compound; space group; case; method; surface energy σ [J m-2]
GaBeSiP3; C2, no. 5; (102) slab; ML-r²SCAN+rVV10; 1.24